Crystal & Method & Remark & Result \\
\hline
Cu$_{2}$HgSiS$_{4}$(010) grown on SiC(110) (F$\bar{4}$3m) & ML-r2SCAN+rVV10 with HSE06 band edges & - & valence band offset E$_{v}$(Cu$_{2}$HgSiS$_{4}$) − E$_{v}$(SiC) 0.62 eV \\
NaCl(110) grown on CaGeN$_{2}$(001) & ML-r2SCAN+rVV10 with HSE06 band edges & - & valence band offset E$_{v}$(NaCl) − E$_{v}$(CaGeN$_{2}$) -2.79 eV \\
R-3m RbLuO2(0001) on Pnma GeSe(100), fit 2 & ML-r2SCAN+rVV10 with HSE06 band edges & - & valence band offset E$_{v}$(RbLuO$_{2}$) − E$_{v}$(GeSe) 0.46 eV \\
MgI$_{2}$(0001) grown on ScAlN$_{2}$(100) [wurtzite (11-20)] & ML-r2SCAN+rVV10 with HSE06 band edges & - & valence band offset E$_{v}$(MgI$_{2}$) − E$_{v}$(ScAlN$_{2}$) -2.17 eV \\
BeAl$_{2}$O$_{4}$(101) grown on Ba$_{2}$ZnN$_{2}$(001) & ML-r2SCAN+rVV10 with HSE06 band edges & - & valence band offset E$_{v}$(BeAl$_{2}$O$_{4}$) − E$_{v}$(Ba$_{2}$ZnN$_{2}$) -3.99 eV \\
F-43m GaAs(110) on P21/c HfO2(10-1) & ML-r2SCAN+rVV10 with HSE06 band edges & - & valence band offset E$_{v}$(GaAs) − E$_{v}$(HfO$_{2}$) 3.15 eV \\
Pm-3m KZnF3(100) on P4/nmm CaHI(001) & ML-r2SCAN+rVV10 with HSE06 band edges & - & valence band offset E$_{v}$(KZnF$_{3}$) − E$_{v}$(CaHI) -0.97 eV \\
RuS$_{2}$(100) grown on cubic ZrO$_{2}$(110) & ML-r2SCAN+rVV10 with HSE06 band edges & - & valence band offset E$_{v}$(RuS$_{2}$) − E$_{v}$(ZrO$_{2}$) 1.02 eV \\
cubic CdS(111)A grown on Ca$_{2}$ZnN$_{2}$(001) & ML-r2SCAN+rVV10 with HSE06 band edges & - & valence band offset E$_{v}$(CdS) − E$_{v}$(Ca$_{2}$ZnN$_{2}$) -1.55 eV \\
Pnma GeSe(001) on P-3m1 SrMg2Sb2(0001) & ML-r2SCAN+rVV10 with HSE06 band edges & - & valence band offset E$_{v}$(GeSe) − E$_{v}$(SrMg$_{2}$Sb$_{2}$) -0.42 eV \\
GdScO$_{3}$(001) grown on LaRhO$_{3}$(100), coincidence cell 2 & ML-r2SCAN+rVV10 with HSE06 band edges & 4f levels left out & valence band offset E$_{v}$(GdScO$_{3}$) − E$_{v}$(LaRhO$_{3}$) -1.23 eV \\
CaSO$_{4}$(010) grown on HfS$_{3}$(001) & ML-r2SCAN+rVV10 with HSE06 band edges & - & valence band offset E$_{v}$(CaSO$_{4}$) − E$_{v}$(HfS$_{3}$) -1.82 eV \\
CaCrO$_{4}$(110) grown on LiOH(001) & ML-r2SCAN+rVV10 with HSE06 band edges & - & valence band offset E$_{v}$(CaCrO$_{4}$) − E$_{v}$(LiOH) -1.61 eV \\
RuGa$_{2}$(111) grown on TlCl(110) & ML-r2SCAN+rVV10 with HSE06 band edges & - & valence band offset E$_{v}$(RuGa$_{2}$) − E$_{v}$(TlCl) 2.30 eV \\
BiO$_{2}$(100) grown on SrN$_{2}$O$_{6}$(100) & ML-r2SCAN+rVV10 with HSE06 band edges & - & valence band offset E$_{v}$(BiO$_{2}$) − E$_{v}$(SrN$_{2}$O$_{6}$) 3.24 eV \\
I41/amd TaBO4(100) on R-3c LaAlO3(01-12) & ML-r2SCAN+rVV10 with HSE06 band edges & - & valence band offset E$_{v}$(TaBO$_{4}$) − E$_{v}$(LaAlO$_{3}$) -1.21 eV \\
ScPtSb(110) grown on ZnGa$_{2}$O$_{4}$(110) & ML-r2SCAN+rVV10 with HSE06 band edges & - & valence band offset E$_{v}$(ScPtSb) − E$_{v}$(ZnGa$_{2}$O$_{4}$) 3.78 eV \\
PbZrO$_{3}$(001) grown on ZnGa$_{2}$O$_{4}$(100) & ML-r2SCAN+rVV10 with HSE06 band edges & - & valence band offset E$_{v}$(PbZrO$_{3}$) − E$_{v}$(ZnGa$_{2}$O$_{4}$) 1.86 eV \\
Y$_{2}$Ti$_{2}$O$_{7}$(110) grown on ZnSnAs$_{2}$(100) & ML-r2SCAN+rVV10 with HSE06 band edges & - & valence band offset E$_{v}$(Y$_{2}$Ti$_{2}$O$_{7}$) − E$_{v}$(ZnSnAs$_{2}$) -3.47 eV \\
Cs$_{2}$Se$_{3}$(010) grown on LuNiSb(110) & ML-r2SCAN+rVV10 with HSE06 band edges & - & valence band offset E$_{v}$(Cs$_{2}$Se$_{3}$) − E$_{v}$(LuNiSb) -1.58 eV \\
LiBr(100) grown on ScAl$_{3}$C$_{3}$(0001) & ML-r2SCAN+rVV10 with HSE06 band edges & - & valence band offset E$_{v}$(LiBr) − E$_{v}$(ScAl$_{3}$C$_{3}$) -4.33 eV \\
PbTe(111) grown on InSe(0001) (P$\bar{6}$m2) & ML-r2SCAN+rVV10 with HSE06 band edges & - & valence band offset E$_{v}$(PbTe) − E$_{v}$(InSe) 1.23 eV \\
GaO$_{2}$H(100) grown on KNbO$_{3}$(100), coincidence cell 3 & ML-r2SCAN+rVV10 with HSE06 band edges & - & valence band offset E$_{v}$(GaO$_{2}$H) − E$_{v}$(KNbO$_{3}$) -1.00 eV \\
tetragonal BaTiO$_{3}$(100) grown on tetragonal PbTiO$_{3}$(210) & ML-r2SCAN+rVV10 with HSE06 band edges & - & valence band offset E$_{v}$(BaTiO$_{3}$) − E$_{v}$(PbTiO$_{3}$) -1.06 eV \\
BeO$_{2}$H$_{2}$(001) grown on CoAl$_{2}$O$_{4}$(110) & ML-r2SCAN+rVV10 with HSE06 band edges & - & valence band offset E$_{v}$(BeO$_{2}$H$_{2}$) − E$_{v}$(CoAl$_{2}$O$_{4}$) -2.46 eV \\
ZnV$_{2}$O$_{6}$(001) grown on HfSe$_{3}$(101), coincidence cell 2 & ML-r2SCAN+rVV10 with HSE06 band edges & - & valence band offset E$_{v}$(ZnV$_{2}$O$_{6}$) − E$_{v}$(HfSe$_{3}$) -2.52 eV \\
Bi$_{2}$O$_{2}$Se(103) grown on TiO$_{2}$(100) (P4$_{2}$/mnm) & ML-r2SCAN+rVV10 with HSE06 band edges & - & valence band offset E$_{v}$(Bi$_{2}$O$_{2}$Se) − E$_{v}$(TiO$_{2}$) 2.15 eV \\
ZnF$_{2}$(101) grown on SnO(001) & ML-r2SCAN+rVV10 with HSE06 band edges & - & valence band offset E$_{v}$(ZnF$_{2}$) − E$_{v}$(SnO) -4.61 eV \\
P3121 Te(10-10) on I4/mcm KN3(100) & ML-r2SCAN+rVV10 with HSE06 band edges & - & valence band offset E$_{v}$(Te) − E$_{v}$(KN$_{3}$) 1.69 eV \\
ScF$_{3}$(110) grown on HfSe$_{3}$(001) & ML-r2SCAN+rVV10 with HSE06 band edges & - & valence band offset E$_{v}$(ScF$_{3}$) − E$_{v}$(HfSe$_{3}$) -6.25 eV \\
CaHBr(001) grown on ZnFe$_{2}$O$_{4}$(100) & ML-r2SCAN+rVV10 with HSE06 band edges & - & valence band offset E$_{v}$(CaHBr) − E$_{v}$(ZnFe$_{2}$O$_{4}$) 0.43 eV \\
Ba$_{2}$HfS$_{4}$(001) grown on C-type Pr$_{2}$O$_{3}$(110) & ML-r2SCAN+rVV10 with HSE06 band edges & 4f levels left out & valence band offset E$_{v}$(Ba$_{2}$HfS$_{4}$) − E$_{v}$(Pr$_{2}$O$_{3}$) 1.24 eV \\